According to ML-r2SCANh, ScAcO3 in R-3c (remark: without LO-TO splitting) has a maximum zone-center phonon frequency (no LO-TO splitting) of 702 cm⁻¹. At the ML-r2SCAN+rVV10 level, Al2Sr5Sb6 in Pbam (remark: without LO-TO splitting) shows a maximum zone-center phonon frequency (no LO-TO splitting) of 304 cm⁻¹. According to ML-HSE06, V2Ba2O7 in Fd-3m (remark: without LO-TO splitting) has a maximum zone-center phonon frequency (no LO-TO splitting) of 823 cm⁻¹. According to ML-r²SCAN, ThAl2SrO6 in C2 (remark: without LO-TO splitting) has a maximum zone-center phonon frequency (no LO-TO splitting) of 769 cm⁻¹. According to ML-r2SCAN+rVV10, TiSc2O6 in P-31m (remark: without LO-TO splitting) has a maximum zone-center phonon frequency (no LO-TO splitting) of 761 cm⁻¹. At the ML-r²SCAN level, Nd2TeO6 in I4_1/acd (remark: without LO-TO splitting) shows a maximum zone-center phonon frequency (no LO-TO splitting) of 761 cm⁻¹. At the ML-r2SCAN+rVV10 level, Ta3BaTe3 in P6_3/m (remark: without LO-TO splitting) shows a maximum zone-center phonon frequency (no LO-TO splitting) of 203 cm⁻¹. At the ML-r2SCAN+U level, InYO3 in Pnma (remark: without LO-TO splitting) shows a maximum zone-center phonon frequency (no LO-TO splitting) of 636 cm⁻¹. At the ML-r2SCAN+rVV10 level, BaNaSbO3 in P2_1/c (remark: without LO-TO splitting) shows a maximum zone-center phonon frequency (no LO-TO splitting) of 689 cm⁻¹. At the ML-r²SCAN level, ZnW3 in P4/mmm (remark: without LO-TO splitting) shows a maximum zone-center phonon frequency (no LO-TO splitting) of 255 cm⁻¹. According to ML-r²SCAN, AgBrAl4Se8 in C2 (remark: without LO-TO splitting) has a maximum zone-center phonon frequency (no LO-TO splitting) of 394 cm⁻¹. At the ML-r2SCAN+rVV10 level, AgDySrSe3 in Cmcm (remark: without LO-TO splitting) shows a maximum zone-center phonon frequency (no LO-TO splitting) of 185 cm⁻¹. At the ML-r²SCAN level, VGe4 in Cm (remark: without LO-TO splitting) shows a maximum zone-center phonon frequency (no LO-TO splitting) of 300 cm⁻¹. According to ML-r²SCAN, MnGeSe3 in R-3 (remark: without LO-TO splitting) has a maximum zone-center phonon frequency (no LO-TO splitting) of 303 cm⁻¹. At the ML-r2SCAN+rVV10 level, Ba4P2Se in I4_1/amd (remark: without LO-TO splitting) shows a maximum zone-center phonon frequency (no LO-TO splitting) of 239 cm⁻¹. According to ML-r²SCAN, Au9Ag7Ga2MgY22 in Cmcm (remark: without LO-TO splitting) has a maximum zone-center phonon frequency (no LO-TO splitting) of 189 cm⁻¹.